Estimates for ideal, clean interfaces

ML-predicted r2SCAN+rVV10 gives Ag(110) on Pt2Si(100) an interfacial work of separation of 2.63 J m⁻². ML-predicted r2SCAN+rVV10 gives Zn(0001) on KBr(110) (rock salt structure) (remark: this method failed a lab check: a work of adhesion's change between two substrates) an interfacial work of separation of 0.33 J m⁻².